Estimates for ideal, clean interfaces

According to ML-r2SCAN+rVV10, the Ir(100)/CaHCl(001) interface (remark: this method failed a lab check: work of separation) has a work of separation of 0.74 J/m².

According to ML-r2SCAN+rVV10, the V2AlC(0001)/GaAs(111)B interface (remark: this method failed a lab check: work of separation) has a work of separation of 3.46 J/m².

According to ML-r2SCAN+rVV10, the Sm2O2S(01-11)/t-ZrO2(001) interface has a work of separation of 1.28 J/m².

At the ML-r2SCAN+rVV10 level, the TiIr3(100)/Pd3S(001) interface shows a work of separation of 4.13 J/m².

At the ML-r2SCAN+rVV10 level, TiN(001) on WSi2(101) (molybdenum disilicide structure) (remark: this method has passed no lab check, and failed one on pairs that react) shows a work of separation of 1.82 J/m².

At the ML-r2SCAN+rVV10 level, Fd-3m LaRu2(100) on Fm-3m CsF(100) (remark: this method failed a lab check: work of separation) shows a work of separation of 0.73 J/m².

At the ML-r2SCAN+rVV10 level, Fm-3m Ir(100) on Fm-3m Co(100) shows a work of separation of 5.17 J/m².

At the ML-r2SCAN+rVV10 level, the KDyS2(0001)/Cs2S3(110) interface shows a work of separation of 0.5 J/m².